We used a machine-learned model to estimate what the named method would give for every value below; these are not calculations or measurements. Some random noise has been added.

We consider an extra Ru atom between lattice sites in the first coordination shell of the Cl_i defect in Si (Fd-3m) (remark: all defects neutral), for which the ML-HSE06 pair binding energy is 0.5 eV.
With the ML-r2SCAN functional, the interfacial segregation energy (energy at the preferred interface site, taking the semiconductor interior as zero) for a substitutional Ga atom placed at the HfSn-on-Si(001) interface (remark: an idealized interface) works out to -0.90 eV.
The predicted binding energy (cost of moving the two defects far apart, all species neutral) for Co on the Ga sublattice adjacent to Ti at an interstitial site in crystalline InGaZnO4, with Ga and Zn ordered in rows, using ML-HSE06, is 2.8 eV.
This section concerns the Rh3Se8 (relaxed from COD 9008145)/Si(001) heterointerface hosting substitutional Mg (remark: an idealized interface), whose energy of segregation (dopant at the optimal interface site minus dopant in the semiconductor) in ML-r2SCAN is about -4.29 eV.
Question: For the GeAl2V complex in Si (Fd-3m), what is the total binding energy (neutral cluster relative to all its separate neutral parts, positive if bound) in ML-HSE06? Answer: about 2.9 eV.
The relaxed work of separation (impurity left on the energetically preferred surface) for Nb(110)/anti-rutile-type Ti2N(111) with 9.3e14 F atoms per square centimetre between film and substrate (remark: this method has passed no lab check, and failed one on pairs that react), according to ML-r2SCAN+rVV10, is 1.0 J/m².
According to ML-HSE06, the binding energy (cost of moving the two defects far apart, all species neutral) for Si (Fd-3m) in which a vacancy on the Si sublattice has captured an interstitial Ag atom equals 3.7 eV.
In the ML-HSE06 description of the C_i defect directly beside the Cr_i defect in Ge, the binding energy (energy released when two neutral defects form a neutral pair) is 2.6 eV.
The interstitial-to-cluster binding energy for the H_i defect held at the vacancy-centred Se3V cluster in germanium (remark: all defects neutral), according to ML-HSE06, is about 2.0 eV.
Applied to the Ru(0001)/HfO2(001) (baddeleyite structure) interface with 13.9 Cl atoms per square nanometre (remark: this method failed a lab check: a work of adhesion's change between two substrates), ML-r2SCAN+rVV10 gives the relaxed adhesion energy (work per area to split the interface, minimized over which surface keeps the impurity) as 0.5 J/m2.
If you need the segregation energy (negative when the best interface site is more stable than a site inside the semiconductor) for one Sc atom in an interstitial position located at the Si(111)/TaB2 boundary (remark: an idealized interface), ML-r2SCAN gives about -2.4 eV.
What does ML-HSE06 give for the pair binding energy (neutral charge states, negative if unbound) of a pair of adjacent defects in rutile GeO2 comprising a vacancy left by a missing Ge atom and one Be atom in place of a host Ge atom? about -0.5 eV.
System: the 1NN complex of the Li_Si substitutional defect with a single Ni interstitial in Si (Fd-3m); functional: ML-HSE06; defect-pair binding energy (all species neutral, positive for attraction): 2.60 eV.
Note on a defect pair in Cu2O with a single Cl atom replacing O next to a single W atom replacing Cu: pair binding energy (neutral charge states, negative if unbound) with ML-HSE06 is 0.3 eV.
When an added O atom on top of the layer and a single B adatom side by side in monolayer MoTe2 (remark: all defects neutral) is treated with ML-HSE06, the defect-defect binding energy is about 1.62 eV.
The short answer is that the ML-r2SCAN interface segregation energy (lowest-energy interface site minus semiconductor bulk site) for an extra N atom between lattice sites in the interfacial region of Zr5Ge3/Si(110) (remark: an idealized interface) is about -2.37 eV.
The ML-HSE06 value of the neutral-state binding energy for an extra Cr atom between lattice sites with P on a host lattice site as its nearest neighbour in silicon is 0.8 eV.
ML-r2SCAN predicts the interfacial dopant segregation energy for the W_i defect at the interface between amorphous Ta0.6Si0.4O2.3 and Si(001) (remark: an idealized interface; a learned potential made the glass) to be about 0.36 eV.
